1. Ba3Ir4Ge4 [I-43m]: ML-r2SCAN meta-GGA highest phonon frequency 252 cm-1
2. OsTeSe [P213]: ML-r2SCAN meta-GGA highest phonon frequency 265 cm-1